Estimated by a model fitted to DFT

Calculations on Pm-3m TaIr3(100) on I4/mmm Gd2BiO2(001) with ML-estimated r2SCAN+rVV10 yield a work of separation of 4.06 J/m².